{"formula": "amorphous Y–Ta–O (18.6 at.% Y, 15.3 at.% Ta and 66.1 at.% O)", "xc": "ML-r²SCAN+rVV10", "remark": "a learned potential made the glass", "density [g/cm³]": 6.79}
{"formula": "GaAs₁₋ₓPₓ (x = 0.125)/ZnSe, strained to GaAs (001)", "xc": "ML-HSE06 + spin-orbit coupling", "remark": "this method failed a lab check", "hole barrier from the first layer into the second [eV]": 0.86}
{"formula": "Cr3Ge on diamond(110)", "xc": "ML-r²SCAN with HSE06 band edges", "remark": "this method failed a lab check", "electron barrier [eV]": 4.12}
{"formula": "(10-12)-oriented CaS₂Si₂ surface", "sg": "P-3m1", "case": "from the bulk band edges", "xc": "ML-HSE06", "ionization potential [eV]": 4.63}
{"formula": "Er₃Si₅/AlAs(001)", "xc": "ML-r2SCAN", "interface energy [J/m²]": 0.15}
{"formula": "LaAu2GeIn4", "sg": "P4/nmm", "xc": "ML-r2SCAN", "plasma frequency [eV]": 4.19}
{"formula": "GdCu4Sn3Te8", "sg": "R-3m", "case": "(11-20) surface", "xc": "ML-r2SCAN", "work function [eV]": 4.84}
{"formula": "MnGa4", "sg": "I4/m", "xc": "ML-r²SCAN, quasi-harmonic to first order", "mean linear thermal expansion at 300 K by r2SCAN [10⁻⁶/K]": 20.8}